## tetragonal Eu5 Ge3 (I4/mcm, no. 140)
ML-r2SCAN results
Drude plasma frequency: 1.22 eV

## double-layer AgC6N6H4O2
ML-r²SCAN+rVV10 results
remark: this method failed a lab check
interlayer separation energy: 0.257 J/m^2

## cubic NiAl(110) deposited on trigonal La2O2S(0001)
ML-r²SCAN+rVV10 results
remark: this method failed a lab check
work of interfacial separation: 1.11 J/m^2

## trigonal Au1 Bi1 Br1 I3 Mo6 Te3 (P3m1, no. 156)
ML-r²SCAN+D4 results
formation energy per atom: -0.27 eV atom⁻¹

## Bi(0001)/PbF2(110)
ML-r²SCAN+rVV10 with HSE06 band edges results
Schottky barrier to the conduction band: 2.53 eV

## rhombohedral Ca3 O6 Ru1 (R-3, no. 148), (10-10) surface
ML-r2SCAN results
vacuum work function: 4.35 eV

## orthorhombic Cl5 F5 Nb1 Pa1 (Cmcm, no. 63)
ML-HSE06 results
high-frequency dielectric constant: 2.76

## SrZr0.5Sn0.5O3/LaAl0.5Sc0.5O3 on SrZr0.5Sn0.5O3(001)
an ML model of a dielectric-dependent hybrid+SOC results
remark: this method failed a lab check
valence band offset of SrZr0.5Sn0.5O3 with respect to LaAl0.5Sc0.5O3: -0.68 eV

## interface of GaAs1−xSbx (x = 0.6875) with ZnxMg1−xTe (x = 0.6875), coherently strained to (001)-oriented In0.375Al0.625As
ML-HSE06+SOC results
remark: this method failed a lab check
valence band offset of GaAs0.3125Sb0.6875 with respect to Zn0.6875Mg0.3125Te: 0.71 eV

## monoclinic Mg3 Ni4 Rh1 Ti1 (C2/m, no. 12)
ML-r2SCAN results
Drude plasma frequency: 3.41 eV

## yttrium oxide (Y2O3) (Ia-3), Mn incorporated on the Y sublattice, optimal growth conditions for forming the defect
ML-r²SCAN with HSE06 band edges results
remark: further charges may be stable
formation energy for EF in the middle of the band gap: 1.27 eV

## cubic Al6 O12 Te1 Zn4 (I-43m, no. 217), (1 1 0) surface, from the bulk band edges
ML-HSE06 results
E_vac − E_VBM: 8.02 eV

## cubic ordered InSb0.125As0.875 (F-43m, no. 216), In interstitial migration, ion charge: 3, path: the easiest
ML-r²SCAN on a learned potential's paths results
Em: 0.70 eV

## rhombohedral Cr1 S8 Zr3 (R-3m, no. 166)
ML-PBEsol+SOC results
resistivity ρ at 300 K: 112 micro-ohm cm

## cubic B1 Pb1 Sr3 (Pm-3m, no. 221)
ML-r2SCAN results
resistivity ρ at 300 K: 83 micro-ohm cm

## Zr0.68Ti0.18Al0.14O1.93 glass
ML-r²SCAN+rVV10 results
remark: a learned potential made the glass
Young's modulus (Y): 140 GPa